Estimated by a model fitted to DFT

Compound  Space group  Case  Functional  Remark  Result
Sc₂O₃  Ia-3, No. 206  vacancy-assisted diffusion of substitutional Mo on Sc sites, bixbyite, -2 charge state  ML-estimated r2SCAN  -  migration barrier 3.07 eV
bixbyite In2O3  Ia-3  Si on In's site next to Sr on In's site  ML-predicted HSE06  -  binding energy of the complex for neutral defects (positive = bound) 2.79 eV
β-Si₃N₄  -  As incorporated on the N sublattice next to antisite Si on the N sublattice (AsN–SiN)  ML-HSE06  -  binding energy of the complex for As_{N}⁻¹ + Si_{N}⁻¹ -> (As_{N}-Si_{N})⁻² (positive = bound) 0.52 eV
θ-Al2O3  C2/m  Re on Al's site next to a vacancy of Al  ML-estimated HSE06  -  binding energy of the complex for Re_{Al}⁺² + V_{Al}⁻² -> (Re_{Al}-V_{Al})⁰ (positive = bound) 2.27 eV
alpha-quartz SiO2  P3221  Ca on Si's site next to F on O's site  estimated HSE06  shallow levels aren't counted  (-3/-1) thermodynamic transition level above the valence band edge 7.48 eV
ferroelectric orthorhombic HfO₂  -  Lu incorporated on the Hf sublattice next to N incorporated on the O sublattice (LuHf–NO)  ML-HSE06  -  binding energy of the complex for Lu_{Hf}⁻¹ + N_{O}⁺⁵ -> (Lu_{Hf}-N_{O})⁺⁴ (positive = bound) 1.09 eV
zinc-blende GaAs  -  Ba incorporated on the Ga sublattice next to O incorporated on the As sublattice (BaGa–OAs)  ML-predicted HSE06  -  binding energy of the complex for Ba_{Ga}⁻¹ + O_{As}⁺¹ -> (Ba_{Ga}-O_{As})⁰ (positive = bound) 1.84 eV
alpha-quartz GeO₂  P3₁21, No. 152  Na incorporated on the Ge sublattice next to the O vacancy (NaGe–VO)  surrogate HSE06  -  binding energy of the complex for Na_{Ge}⁻³ + V_{O}⁰ -> (Na_{Ge}-V_{O})⁻³ (positive = bound) 1.02 eV
β-Ga₂O₃  C2/m, No. 12  As incorporated on the O sublattice next to S incorporated on the O sublattice (AsO–SO)  ML-estimated HSE06  shallow levels aren't counted  (+3/+5) thermodynamic transition level below the conduction band edge 3.13 eV
CaF₂  Fm-3m, No. 225  Ga incorporated on the Ca sublattice next to Mg incorporated on the Ca sublattice (GaCa–MgCa)  ML-predicted HSE06  -  binding energy of the complex for Ga_{Ca}⁻¹ + Mg_{Ca}⁰ -> (Ga_{Ca}-Mg_{Ca})⁻¹ (positive = bound) 0.26 eV
anatase TiO₂  -  Cl incorporated on the O sublattice next to Te incorporated on the O sublattice (ClO–TeO)  ML-predicted HSE06  -  binding energy of the complex for Cl_{O}⁺¹ + Te_{O}⁺⁶ -> (Cl_{O}-Te_{O})⁺⁷ (positive = bound) -0.31 eV
rhombohedral AlLaO₃  -  Re incorporated on the La sublattice next to the O vacancy (ReLa–VO)  ML-predicted HSE06  shallow levels aren't counted  (+2/+3) thermodynamic transition level above the valence band edge 3.3 eV
AlAs  F-43m, No. 216  vacancy-assisted diffusion of substitutional B on Al sites, zinc-blende, -3 charge state  ML-r2SCAN  -  migration barrier 2.15 eV
sinoite (Si₂N₂O)  -  Mg incorporated on the Si sublattice next to a native O interstitial (Mg_{Si}–Oᵢ)  ML-predicted HSE06  -  binding energy of the complex for Mg_{Si}⁰ + Oᵢ⁰ -> (Mg_{Si}-Oᵢ)⁰ (positive = bound) 1.52 eV
wurtzite AlN  P63mc  As on N's site next to Ge on Al's site  ML-predicted HSE06  shallow levels aren't counted  (+1/+2) thermodynamic transition level above the valence band edge 0.55 eV
monoclinic ZrO2  P21/c  Sc on Zr's site next to W on Zr's site  ML-predicted HSE06  shallow levels aren't counted  (0/+1) thermodynamic transition level above the valence band edge 3.16 eV
SiC  F-43m, No. 216  vacancy-assisted diffusion of substitutional Mo on C sites, 3C, +1 charge state  ML-r2SCAN  -  migration barrier 5.83 eV
wurtzite GaN  P6₃mc, No. 186  In incorporated on the Ga sublattice next to La incorporated on the Ga sublattice (InGa–LaGa)  ML-estimated HSE06  -  binding energy of the complex for Fermi level at the conduction band minimum (positive = bound) -0.04 eV
bixbyite Y₂O₃  -  Se incorporated on the O sublattice next to H in an interstitial position (Se_{O}–Hᵢ)  estimated HSE06  shallow levels aren't counted  (+1/+3) thermodynamic transition level below the conduction band edge 4.59 eV
HfZrO4  Pc  Be on Hf's site next to La on Zr's site, an ordered alloy  ML-estimated HSE06  -  binding energy of the complex for Fermi level at the conduction band minimum (positive = bound) 0.25 eV
La₂O₃  P-3m1, No. 164  Ta hopping between interstitial positions, hexagonal, +1 charge state  ML-r2SCAN  -  migration barrier 1.6 eV
diamond-cubic Ge  Fd-3m, No. 227  substitutional N next to C in an interstitial position (N_{Ge}–Cᵢ)  ML-HSE06  shallow levels aren't counted  acceptor ionization energy (-1/0) 0.52 eV
c-Si  -  Cl in an interstitial position next to F in an interstitial position (Clᵢ–Fᵢ)  ML-predicted HSE06  -  binding energy of the complex for Clᵢ⁺¹ + Fᵢ⁻¹ -> (Clᵢ-Fᵢ)⁰ (positive = bound) 1.34 eV
C  Fd-3m  O on C's site next to interstitial C  ML-HSE06  -  binding energy of the complex for O_{C}⁺¹ + Cᵢ⁺¹ -> (O_{C}-Cᵢ)⁺² (positive = bound) 3.81 eV